Within an ML model of a dielectric-dependent hybrid + SOC, the junction between β-(AlxGa1−x)2O3 (x = 0.625) and β-Ga2O3, (−201) orientation, at the in-plane lattice constant of β-Ga2O3 (remark: this method failed a lab check) is found to have a valence band offset E_v(first layer) − E_v(second layer) of -0.26 eV. Within an ML model of a dielectric-dependent hybrid + SOC, β-Al1.25In0.5Ga0.25O3/β-Al0.5In0.5GaO3 on β-Ga2O3(010) (remark: this method failed a lab check) is found to have a valence band offset E_v(first layer) − E_v(second layer) of -0.35 eV. Within an ML model of a dielectric-dependent hybrid + SOC, the junction between AgTaxNb1−xO3 (x = 0.75) and BaxPb1−xSnO3 (x = 0.5), (001) orientation, at the in-plane lattice constant of PrScO3 (remark: this method failed a lab check) is found to have a valence band offset E_v(first layer) − E_v(second layer) of 0.55 eV. Within an ML model of a dielectric-dependent hybrid + SOC, the junction between PbZrxTi1−xO3 (x = 0.75) and NaTaxSb1−xO3 (x = 0.5), (001) orientation, at the in-plane lattice constant of SrTiO3 (remark: this method failed a lab check) is found to have a valence band offset E_v(first layer) − E_v(second layer) of 1.64 eV. the junction between NaTaO3 and KTaxNb1−xO3 (x = 0.25), (001) orientation, at the in-plane lattice constant of SrTiO3 was studied in an ML model of a dielectric-dependent hybrid + SOC (remark: this method failed a lab check), where its valence band offset E_v(first layer) − E_v(second layer) equals -0.27 eV. the junction between KNbxSb1−xO3 (x = 0.5) and BaxSr1−xTiO3 (x = 0.5), (001) orientation, at the in-plane lattice constant of La0.5Y0.5Ga0.25Sc0.75O3 was studied in an ML model of a dielectric-dependent hybrid + SOC (remark: this method failed a lab check), where its valence band offset E_v(first layer) − E_v(second layer) equals -0.67 eV. Within an ML model of a dielectric-dependent hybrid + SOC, BaSn0.25Ti0.75O3/KNbO3 on LaScO3(001) (remark: this method failed a lab check) is found to have a valence band offset E_v(first layer) − E_v(second layer) of -0.18 eV. the junction between β-(AlxGa1−x)2O3 (x = 0.625) and β-Al1.5In0.25Ga0.25O3, (−201) orientation, at the in-plane lattice constant of β-Ga2O3 was studied in an ML model of a dielectric-dependent hybrid + SOC (remark: this method failed a lab check), where its valence band offset E_v(first layer) − E_v(second layer) equals -0.10 eV. the junction between β-AlGaO3 and β-(InxGa1−x)2O3 (x = 0.125), (−201) orientation, at the in-plane lattice constant of β-Al0.25Ga1.75O3 was studied in an ML model of a dielectric-dependent hybrid + SOC (remark: this method failed a lab check), where its valence band offset E_v(first layer) − E_v(second layer) equals -0.33 eV. Within an ML model of a dielectric-dependent hybrid + SOC, the junction between Ca0.5Pb0.5Hf0.5Ti0.5O3 and SrSnO3, (001) orientation, at the in-plane lattice constant of AgTaO3 (remark: this method failed a lab check) is found to have a valence band offset E_v(first layer) − E_v(second layer) of 2.01 eV. the junction between β-(AlxGa1−x)2O3 (x = 0.625) and β-Al0.5In0.25Ga1.25O3, (−201) orientation, at the in-plane lattice constant of β-Al0.5Ga1.5O3 was studied in an ML model of a dielectric-dependent hybrid + SOC (remark: this method failed a lab check), where its valence band offset E_v(first layer) − E_v(second layer) equals -0.47 eV. Within an ML model of a dielectric-dependent hybrid + SOC, the junction between β-(AlxIn1−x)2O3 (x = 0.75) and β-Al0.5In0.25Ga1.25O3, (−201) orientation, at the in-plane lattice constant of β-Al0.25In0.5Ga1.25O3 (remark: this method failed a lab check) is found to have a valence band offset E_v(first layer) − E_v(second layer) of -0.29 eV.